Estimates, from a fitted model

# ML-estimated band-gap energy [eV]; ML-estimated atomic volume [Å³ per atom]; ML-estimated static dielectric constant; ML-estimated rigidity modulus [GPa]
PdRb2I4, 1.34 45.3 5.2 5.2
CaBaGeTe4, 1.06 35.0 13.4 12.3
Cu2Zn0.81Cd0.19SnS4, 1.47 20.3 10.7 28.3
SnEu0.15Pb0.85S3, 1.16 23.5 32.3 22.8
FeRb3Se3, 1.52 34.0 7.8 8.0
ZrSeO (No. 129), 2.08 16.39 20.1 56
Li2Ga1.4Lu0.6SnS6, 2.85 21.5 10.1 21.1
Cs3Bi1.3Sb0.7Br9, 2.42 38.5 12.8 7.3
CsAsP2Se6, 2.05 28.9 11.3 8.1
Sn9Lu4K6O21, 2.69 17.32 12.4 30.3
In0.999Se0.999P0.002 (No. 194), 1.35 28.7 9.9 14.7
Rb0.5K2.5Ga3Si7Se20, 2.77 26.8 9.4 13.4
C2/m Sr2Ni0.64Zn0.36TeO6, 3.84 12.46 14.1 51
Be2RuKO3F2, 2.00 12.66 6.4 32.6
Na0.5GePb1.75Se0.04S3.96, 2.04 24.6 35.3 16.0
Ba2P2PtI10O34, 2.67 15.71 9.4 16.5
Pnma BeLu2O4, 5.72 12.22 12.9 73
Li0.15K3.85CdP2, 1.47 35.7 8.8 8.4
Si0.01C0.99, 5.28 5.81 5.7 521
Cs2.7Na0.3Bi, 0.45 48.4 13.3 5.4
BiScTeO6, 3.32 13.41 30.0 60
Mn0.98Cu2.05Sn0.9108Ge0.0792Se4, 1.25 23.7 12.2 20.4
HfZr2S0.48Se5.52, 0.97 24.7 38.0 23.5
GeSiS3, 2.71 23.2 9.4 14.0
ZnGdRbTe3, 2.04 34.4 12.5 12.8
NbCu3Se0.18S3.82, 2.54 20.4 6.2 25.5
Cd2GeSe4, 1.83 26.4 10.6 17.1
LiTlSb2O6, 3.34 14.48 13.9 37.8
CrLaCaO4, 3.24 12.67 19.8 85
Nb2KB3S10, 2.06 21.3 10.7 15.1
Zr2Al2Se2O5, 2.87 14.94 14.1 66
Ba4TiP3.9Si0.1, 1.03 30.9 17.9 21.9